These calculated values have been blurred a little, so none is exact

| formula | symmetry | system | method | remark | result |
|---|---|---|---|---|---|
| C (carbon) | Fd-3m | complex formed by sulfur on a lattice site and tin on a lattice site (S_{C}–Sn_{C}) | approximate HSE | - | charge-state transition level (2+/+) referenced to the VBM 2.46 eV |
| 4H-silicon carbide | - | magnesium incorporated on the silicon sublattice (Mg_{Si}) | approximate HSE | - | charge-state transition level (+/0) referenced to the VBM 0.14 eV |
| ferroelectric orthorhombic hafnium oxide | - | complex formed by carbon incorporated on the oxygen sublattice and strontium incorporated on the hafnium sublattice (C_{O}–Sr_{Hf}) | approximate HSE | - | charge-state transition level (3-/4-) referenced to the VBM 3.59 eV |
| diamond-cubic germanium | Fd-3m | complex formed by a lattice vacancy and an interstitial hydrogen atom (v_{Ge}–H_{i}) | approximate HSE | at or just beyond a band edge in HSE06 | charge-state transition level (+/0) referenced to the VBM -0.1 eV |
| rhombohedral lanthanum aluminate | R-3c | magnesium incorporated on the aluminum sublattice (Mg_{Al}) | approximate HSE | - | charge-state transition level (+/0) referenced to the VBM 0.39 eV |
| m-zirconia | - | complex formed by aluminum incorporated on the zirconium sublattice and gallium incorporated on the zirconium sublattice (Al_{Zr}–Ga_{Zr}) | approximate HSE | the host may rearrange around Al_Zr–Ga_Zr(+1) | charge-state transition level (+/0) referenced to the VBM 1.1 eV |
| wurtzite gallium nitride | P63mc | complex formed by boron incorporated on the gallium sublattice and lithium incorporated on the gallium sublattice (B_{Ga}–Li_{Ga}) | approximate HSE | the host may rearrange around B_Ga–Li_Ga(+1) | charge-state transition level (+/0) referenced to the VBM 0.54 eV |
| diamond cubic silicon | Fd-3m | complex formed by aluminum on a lattice site and tin on a lattice site (Al_{Si}–Sn_{Si}) | approximate HSE | Al_Si–Sn_Si(+1) may not be converged; Al_Si–Sn_Si(0) may not be converged; at or just beyond a band edge in HSE06 | charge-state transition level (+/0) referenced to the VBM 0.56 eV |
| β-Ga2O3 | C2/m | Fe on Ga's site next to Zr on Ga's site | approximate HSE | - | charge-state transition level (+/0) referenced to the VBM 3.07 eV |
| alpha-quartz germanium dioxide | - | complex formed by aluminum incorporated on the germanium sublattice and phosphorus incorporated on the germanium sublattice (Al_{Ge}–P_{Ge}) | approximate HSE | - | charge-state transition level (+/0) referenced to the VBM 0.88 eV |
| θ-alumina | C2/m | complex formed by hafnium incorporated on the aluminum sublattice and silicon incorporated on the aluminum sublattice (Hf_{Al}–Si_{Al}) | approximate HSE | - | charge-state transition level (0/-) referenced to the VBM 5.91 eV |
| quartz (silica) | P3221 | complex formed by aluminum incorporated on the silicon sublattice and fluorine incorporated on the oxygen sublattice (Al_{Si}–F_{O}) | approximate HSE | - | charge-state transition level (0/2-) referenced to the VBM 5.96 eV |
| HfZrO4 | Pc | La on Hf's site next to N on O's site, an ordered alloy | approximate HSE | - | charge-state transition level (0/2-) referenced to the VBM 2.41 eV |
| wurtzite ZnO | P63mc | Li on Zn's site next to Li on Zn's site | approximate HSE | - | charge-state transition level (-/2-) referenced to the VBM 0.78 eV |
| wurtzite aluminum nitride | - | complex formed by magnesium incorporated on the aluminum sublattice and an aluminum vacancy defect (Mg_{Al}–v_{Al}) | approximate HSE | Mg_Al–v_Al(+2) can rearrange into a lower defect; the host may rearrange around Mg_Al–v_Al(+2); Mg_Al–v_Al can rearrange into a lower defect | charge-state transition level (2+/0) referenced to the VBM 0.02 eV |